Neural-network predictions

| crystal | symmetry | system | theory | result |
|---|---|---|---|---|
| (101) orthorhombic Co2 Ge1 surface | Pnnm | - | an ML model of the study of adsorption in HSE06+D4 (starting from r2SCAN's structures) | HSE06-D4 adsorption energy of OH -0.22 eV |
| LaNi4Zn | P6222 | (10-10) surface | an ML model of the study of adsorption in HSE06 (starting from r2SCAN's structures) | E_ads(H) from HSE06 -0.94 eV |
| (10-10) hexagonal In15 Se19 surface | P6_3/m | - | ML-DFT-r2SCAN | r²SCAN adsorption energy of CO -0.43 eV |
| (001) orthorhombic Cr5 Pd1 Rh2 surface | Immm | - | an ML model of the study of adsorption in HSE06 (starting from r2SCAN's structures) | E_ads(H) from HSE06 -0.71 eV |
| (131) orthorhombic Ga2 Nd1 Rh1 surface | Cmmm | - | ML-DFT-r2SCAN | r²SCAN adsorption energy of CO -1.70 eV |
| YGe2C2N | Pmn21 | (010) surface | ML-DFT-r2SCAN | energy of hydrogen adsorption with the regularized-restored SCAN (r²SCAN) functional -0.53 eV |
| (01-15) rhombohedral Bi1 Sb1 Sm2 surface | R-3m | - | an ML model of the study of adsorption in HSE06+D4 (starting from r2SCAN's structures) | HSE06-D4 Ead of H 0.34 eV |
| (01-18) rhombohedral Cu4 Mg1 P2 surface | R-3m | - | ML-RPBE | RPBE adsorption energy of H -0.12 eV |
| (111) cubic Cd3 N1 Zr3 surface | Fd-3m | - | ML-RPBE | RPBE adsorption energy of H -1.08 eV |
| (001) monoclinic Cu7 Mg1 Nb10 surface | C2/m | - | ML-RPBE | RPBE adsorption energy of CO -0.85 eV |
| (104) tetragonal Mg2 N3 Nb1 surface | P4_2/mmc | - | ML-DFT-r2SCAN | energy of oxygen adsorption with the regularized-restored SCAN (r²SCAN) functional 0.46 eV |
| (110) orthorhombic Al2 Ga1 P3 surface | Cmc2_1 | - | ML-RPBE | RPBE adsorption energy of H 0.71 eV |
| Rh2Pt3Se8 | C2/m | (11-1) surface | ML-RPBE | RPBE adsorption energy of O 1.67 eV |
| La2RhZn4Ga3 | P-4m2 | (001) surface | ML-RPBE | RPBE adsorption energy of H -0.27 eV |
| (11-22) trigonal Bi2 Mg4 O9 surface | P-3c1 | - | ML-DFT-r2SCAN | energy of hydrogen adsorption with the regularized-restored SCAN (r²SCAN) functional -2.29 eV |
| (10-12) trigonal B2 N4 Sc9 surface | P-3c1 | - | an ML model of the study of adsorption in HSE06+D4 (starting from r2SCAN's structures) | HSE06-D4 adsorption energy of HCOO -3.88 eV |